Surrogate-model predictions

Crystal & Functional & Remark & Work of separation [J/m²] \\
\hline
Zn3Mo2O9(001) on Ag2BaSnS4(010) & surrogate r2SCAN+rVV10 & - & 1.02 \\
lithium sulfide (110) on Bi2In4S9(100) & surrogate r2SCAN+rVV10 & - & 0.55 \\
iron platinum (101) on aluminum arsenide (111)A & surrogate r2SCAN+rVV10 & this method failed a lab check: work of separation & 1.85 \\
cubic carbon(111) on indium(I) bromide (110) & surrogate r2SCAN+rVV10 & - & 1.18 \\